Q: What does ML-r²SCAN give for amorphous SiO2/HfO2 with an oxide layer of 50% Ag and 50% W (remark: a learned potential made the glass; this method failed a lab check; the HfO2 is largely crystalline)?
A: The ΔVt is -0.679 V.

Task: estimate the ML-r²SCAN result for the amorphous SiO₂/HfO₂ interface modified by an oxide layer of 75 at.% Lu and 25 at.% Tl on a cation basis (remark: a learned potential made the glass; this method failed a lab check; the HfO2 is largely crystalline).
Answer: ΔVt -0.482 V

Task: estimate the ML-r²SCAN result for the amorphous SiO₂/HfO₂ interface modified by an oxide layer of 75 at.% Ti and 25 at.% B on a cation basis (remark: a learned potential made the glass; this method failed a lab check; the HfO2 is largely crystalline).
Answer: ΔVt -0.097 V

Task: estimate the ML-r²SCAN result for the amorphous SiO₂/HfO₂ interface modified by an oxide layer of 75 at.% Dy and 25 at.% Y on a cation basis (remark: a learned potential made the glass; this method failed a lab check; the HfO2 is largely crystalline).
Answer: ΔVt -0.388 V

Task: estimate the ML-r²SCAN result for the amorphous SiO₂/HfO₂ interface modified by an oxide layer of 75 at.% Be and 25 at.% Tb on a cation basis (remark: a learned potential made the glass; this method failed a lab check; the HfO2 is largely crystalline).
Answer: ΔVt -0.086 V

Task: estimate the ML-r²SCAN result for the amorphous SiO₂/HfO₂ interface modified by an oxide layer of 50 at.% Mo and 50 at.% Li on a cation basis (remark: a learned potential made the glass; this method failed a lab check; the HfO2 is largely crystalline).
Answer: ΔVt -0.752 V

Q: What does ML-r²SCAN give for the amorphous SiO₂/HfO₂ interface modified by an oxide layer of 50 at.% Sm and 50 at.% Y on a cation basis (remark: a learned potential made the glass; this method failed a lab check; the HfO2 is largely crystalline)?
A: The ΔVt is -0.453 V.

Task: estimate the ML-r²SCAN result for the amorphous SiO₂/HfO₂ interface modified by an oxide layer of 75 at.% Ga and 25 at.% Ac on a cation basis (remark: a learned potential made the glass; this method failed a lab check; the HfO2 is largely crystalline).
Answer: ΔVt -0.159 V

Task: estimate the ML-r²SCAN result for the amorphous SiO₂/HfO₂ interface modified by an oxide layer of 75 at.% Sr and 25 at.% Ce on a cation basis (remark: a learned potential made the glass; this method failed a lab check; the HfO2 is largely crystalline).
Answer: ΔVt -0.912 V

Q: What does ML-r²SCAN give for the amorphous SiO₂/HfO₂ interface modified by an oxide layer of 75 at.% Cs and 25 at.% Ba on a cation basis (remark: a learned potential made the glass; this method failed a lab check; the HfO2 is largely crystalline)?
A: The ΔVt is -2.076 V.

Q: What does ML-r²SCAN give for the amorphous SiO₂/HfO₂ interface modified by an oxide layer of 75 at.% C and 25 at.% P on a cation basis (remark: a learned potential made the glass; this method failed a lab check; the HfO2 is largely crystalline)?
A: The ΔVt is -0.629 V.

Task: estimate the ML-r²SCAN result for the a-SiO₂/a-HfO₂ interface with Rb–Ho oxide interlayer (cation ratio 50:50, total cation dose 10.9×10¹⁴ cm⁻²) (remark: a learned potential made the glass; this method failed a lab check; the HfO2 is largely crystalline).
Answer: ΔVt -1.181 V

Task: estimate the ML-r²SCAN result for a-SiO₂/GaO_x/a-HfO₂ (10.9×10¹⁴ Ga atoms/cm² in the interlayer) (remark: a learned potential made the glass; this method failed a lab check; the HfO2 is largely crystalline).
Answer: ΔVt 0.134 V

Q: What does ML-r²SCAN give for the amorphous SiO₂/HfO₂ interface modified by an oxide layer of 75 at.% Al and 25 at.% Bi on a cation basis (remark: a learned potential made the glass; this method failed a lab check; the HfO2 is largely crystalline)?
A: The ΔVt is -0.133 V.

Q: What does ML-r²SCAN give for a-SiO₂/UO_x/a-HfO₂ (10.9×10¹⁴ U atoms/cm² in the interlayer) (remark: a learned potential made the glass; this method failed a lab check; the HfO2 is largely crystalline)?
A: The ΔVt is -0.257 V.

Task: estimate the ML-r²SCAN result for the amorphous SiO₂/HfO₂ interface modified by an oxide layer of 75 at.% V and 25 at.% Ce on a cation basis (remark: a learned potential made the glass; this method failed a lab check; the HfO2 is largely crystalline).
Answer: ΔVt -0.356 V

Task: estimate the ML-r²SCAN result for amorphous SiO2/HfO2 with an oxide layer of 75% Sc and 25% Al (remark: a learned potential made the glass; this method failed a lab check; the HfO2 is largely crystalline).
Answer: ΔVt -0.073 V

Task: estimate the ML-r²SCAN result for amorphous SiO2/HfO2 with an oxide layer of 75% Na and 25% C (remark: a learned potential made the glass; this method failed a lab check; the HfO2 is largely crystalline).
Answer: ΔVt -1.441 V

Task: estimate the ML-r²SCAN result for amorphous SiO2/HfO2 with an oxide layer of 50% La and 50% Zr (remark: a learned potential made the glass; this method failed a lab check; the HfO2 is largely crystalline).
Answer: ΔVt -0.400 V

Task: estimate the ML-r²SCAN result for the amorphous SiO₂/HfO₂ interface modified by an oxide layer of 50 at.% P and 50 at.% Ra on a cation basis (remark: a learned potential made the glass; this method failed a lab check; the HfO2 is largely crystalline).
Answer: ΔVt -0.853 V

Q: What does ML-r²SCAN give for the amorphous SiO₂/HfO₂ interface modified by an oxide layer of 75 at.% Dy and 25 at.% Hf on a cation basis (remark: a learned potential made the glass; this method failed a lab check; the HfO2 is largely crystalline)?
A: The ΔVt is -0.317 V.

Task: estimate the ML-r²SCAN result for the amorphous SiO₂/HfO₂ interface modified by an oxide layer of 50 at.% Dy and 50 at.% Ge on a cation basis (remark: a learned potential made the glass; this method failed a lab check; the HfO2 is largely crystalline).
Answer: ΔVt -0.199 V

Q: What does ML-r²SCAN give for the amorphous SiO₂/HfO₂ interface modified by an oxide layer of 75 at.% Pm and 25 at.% Be on a cation basis (remark: a learned potential made the glass; this method failed a lab check; the HfO2 is largely crystalline)?
A: The ΔVt is -0.442 V.

Task: estimate the ML-r²SCAN result for amorphous SiO2/HfO2 with an oxide layer of 50% Mg and 50% Sm (remark: a learned potential made the glass; this method failed a lab check; the HfO2 is largely crystalline).
Answer: ΔVt -0.430 V